Machine-learning estimates, not calculations

Q: What does surrogate HSE06 give for the Te_Sb-F_i complex in cubic GaSb?
A: The charge-conserving binding energy for Te_Sb(+1) + F_i(-1) → Te_Sb–F_i(0) is 0.41 eV.

Q: What does surrogate HSE06 give for a nearest-neighbor pair of a Be_Si substitution and substitutional B on the C sublattice in 3C-SiC?
A: The binding energy of the pair in charge state -1 is 1.58 eV.

Task: estimate the estimated HSE06 result for a nearest-neighbor pair of a sodium interstitial and substitutional oxygen on the sulfur sublattice in tungstenite (WS2) (P63/mmc).
Answer: pair binding energy at total charge +1 0.06 eV

Task: estimate the ML-predicted HSE06 result for a complex of Pt occupying one Ge site and a single Li interstitial at nearest-neighbour separation in zinc-blende SiGe (an ordered alloy) (remark: shallow levels aren't counted).
Answer: ε(0/-1) referenced to the valence band edge 0.66 eV

Q: What does ML-HSE06 give for a nearest-neighbor pair of tantalum at an aluminum site and carbon replacing an oxygen atom in α-Al2O3?
A: The binding energy of the complex formed via C_O(-2) + Ta_Al(-2) → C_O–Ta_Al(-4) is -0.19 eV.

Task: estimate the ML-predicted HSE06 result for the Li_La substitutional defect adjacent to a single Fe interstitial in hexagonal La2O3.
Answer: E_B (neutral) 5.09 eV

Q: What does estimated HSE06 give for a single B atom replacing Si directly beside Sc at a site normally held by Si in silicon (remark: shallow levels aren't counted)?
A: The energy of the 0/-1 transition above the valence band top is 0.42 eV.

Q: What does ML-predicted HSE06 give for one Cu atom in an interstitial position paired with one Nb atom in place of a host B atom at nearest-neighbour distance in cubic BAs (F-43m) (remark: shallow levels aren't counted)?
A: The E(0/-1) − E_VBM is 1.76 eV.

Q: What does ML-HSE06 give for the Be_Si-Ga_Si complex in α-quartz SiO2?
A: The complex binding energy, Be_Si(0) + Ga_Si(0) → Be_Si–Ga_Si(0) is 1.52 eV.

Task: estimate the estimated HSE06 result for a Be_La substitution paired with C substituting for O in rhombohedral LaAlO3 (remark: shallow levels aren't counted).
Answer: transition level above valence band (-1/-2) 3.35 eV

Task: estimate the ML-estimated HSE06 result for Al substituting for Zr and one Be atom in an interstitial position side by side in monoclinic ZrO2.
Answer: energy lowering upon pairing, Al_Zr(-1) + Be_i(+2) → Al_Zr–Be_i(+1) 1.36 eV

Q: What does ML-estimated HSE06 give for the first-neighbour pair formed by Te occupying one O site and Ga occupying one Sn site in rutile SnO2 (remark: shallow levels aren't counted)?
A: The transition level for +5/+3 relative to the VBM is 0.95 eV.

Q: What does estimated HSE06 give for a nearest-neighbor pair of Ti at a Ga site and Cl replacing an As atom in In0.5Ga0.5As, with In and Ga in alternate (001) planes (the real alloy is mostly random)?
A: The binding energy of the neutral pair is 0.41 eV.

Q: What does ML-r2SCAN give for substitutional Re on the In sublattice diffusing with a In vacancy [-3] in InP (zinc-blende)?
A: The migration energy is 2.07 eV.

Q: What does surrogate HSE06 give for B replacing a Mg atom paired with a C atom occupying an O site in rock-salt MgO?
A: The binding energy (Fermi level at the conduction band's bottom) is 2.34 eV.

Task: estimate the ML-predicted HSE06 result for a complex of substitutional O on the C sublattice and a Fe atom at an interstitial site in diamond (remark: shallow levels aren't counted).
Answer: position of the +2/+1 level above the VBM 0.44 eV

Task: estimate the estimated HSE06 result for the B_Ga-Ca_Ga complex in zinc-blende GaAs.
Answer: fixed-charge binding energy (q = -1) 0.22 eV

Q: What does estimated HSE06 give for a single H interstitial and the Na-on-Al substitution side by side in wurtzite AlN (P63mc) (remark: shallow levels aren't counted)?
A: The -1/-3 level relative to the VBM is 4.81 eV.

Q: What does ML-predicted r2SCAN give for the +1 state of Mo atom at an interstitial site in CdTe (zinc-blende)?
A: The activation energy for migration is 0.75 eV.

Task: estimate the estimated HSE06 result for C on the B sublattice directly beside Y on the B sublattice in h-BN (remark: shallow levels aren't counted).
Answer: +1/0 ionization level above the VBM 3.81 eV

Q: What does ML-estimated HSE06 give for germanium at a hafnium site paired with a Sr_Hf substitution in HfZrO4 (Pc) (an ordered alloy) (remark: shallow levels aren't counted)?
A: The location of ε(-2/-4) above the valence band edge is 4.62 eV.

Task: estimate the ML-predicted HSE06 result for the first-neighbour pair formed by Mg substituting for In and one Al atom in place of a host Zn atom in InGaZnO4 (P2/m) (an ordered alloy) (remark: shallow levels aren't counted).
Answer: ε(+1/0) referenced to the valence band edge 0.16 eV

Q: What does ML-predicted HSE06 give for Ag on Sn's site next to Mg on Sn's site in tetragonal SnO?
A: The binding energy (positive if they attract) (between neutral defects) is 0.22 eV.

Q: What does ML-HSE06 give for the 1NN complex of the Bi-on-Ge substitution with interstitial Li in diamond-cubic Ge?
A: The complex binding energy, Bi_Ge(+1) + Li_i(+1) + 2 e⁻ → Bi_Ge–Li_i(0) is 0.06 eV.

Task: estimate the ML-estimated HSE06 result for the Be_Ga substitutional defect and P at a site normally held by O side by side in β-Ga2O3.
Answer: binding energy (positive if they attract) (between neutral defects) 2.17 eV

Task: estimate the estimated HSE06 result for interstitial N beside an extra, interstitial Be atom in hafnon (HfSiO4).
Answer: binding energy associated with Be_i(+2) + N_i(0) → Be_i–N_i(+2) 0.63 eV

Task: estimate the surrogate HSE06 result for Nb on the Ga sublattice with an interstitial Ga atom as its nearest neighbour in wurtzite GaN.
Answer: defect-pair binding energy for Nb_Ga(+2) + Ga_i(+3) → Nb_Ga–Ga_i(+5) -2 eV

Task: estimate the surrogate HSE06 result for C in place of one F atom paired with a Ni atom at an interstitial site in CaF2 (Fm-3m) (remark: shallow levels aren't counted).
Answer: transition level for +1/0 relative to the VBM 4.91 eV

Q: What does ML-HSE06 give for yttrium at a titanium site paired with a potassium interstitial in rutile TiO2 (P42/mnm)?
A: The E_B (neutral) is 3.06 eV.

Q: What does ML-HSE06 give for Ge on Zn's site next to Si on Zn's site in zinc-blende ZnSe?
A: The reaction energy gain for Ge_Zn(0) + Si_Zn(+2) → Ge_Zn–Si_Zn(+2) is 0.33 eV.

Q: What does ML-HSE06 give for a vacancy on the Si site beside substitutional In on the Si sublattice in beta-Si3N4 (P63/m) (remark: shallow levels aren't counted)?
A: The ε(-2/-3) − E_V is 2.31 eV.

Q: What does ML-r2SCAN give for mobile interstitial Hf carrying total charge +4 in ZnTe (zinc-blende)?
A: The long-range migration barrier is 1.67 eV.